However they are worded, all statements below give machine-learned estimates of the named method's results, not calculations or measurements. Some random noise has been added.

Note on the Zr5Ge3/Si(111) interface with the Zr interstitial (remark: an idealized interface): dopant segregation energy (positive if the dopant prefers the semiconductor interior to every interface site) with ML-r2SCAN is -2.4 eV.
The segregation energy per dopant atom that ML-r2SCAN assigns to substitutional N on the Si site sitting between the amorphous Ca0.8Ge0.2O1.2 film and the SiGe(001) surface (remark: an idealized interface; a learned potential made the glass) is -1.7 eV.
With ML-r2SCAN, the minimum segregation energy (interface minus semiconductor interior, at the most favourable site) for the Se-on-Si substitution where amorphous Ta0.6Si0.4O2.3 meets Si(001) (remark: an idealized interface; a learned potential made the glass) is -0.8 eV.
The interface segregation energy for one F atom in an interstitial position at the interface between EuSi2 and Ge(110) (remark: an idealized interface), according to ML-r2SCAN, is about -3.2 eV.
Here the minimum segregation energy (interface minus semiconductor interior, at the most favourable site) for Ag at an interstitial site at the Si(111) face beneath a layer of Hf3Si2 (U3Si2 type) (remark: an idealized interface) is given by ML-r2SCAN as -2.05 eV.
ML-r2SCAN predicts the solute segregation energy (energy with the dopant at its preferred interface site less that with it in the semiconductor) for S on a host lattice site at the plane of contact between Ir2Si (Co2Si type) and SiGe(110) (remark: an idealized interface) to be -1.6 eV.
Result for an extra Cu atom between lattice sites located at the Si(111)/BaGe boundary (remark: an idealized interface), ML-r2SCAN level, energy of segregation (dopant at the optimal interface site minus dopant in the semiconductor): about -1.12 eV.
